ML-r2SCAN and HSE06 predicts that RbNaEuNbO5 (P4/nmm) has a strongest infrared line of 390 cm-1.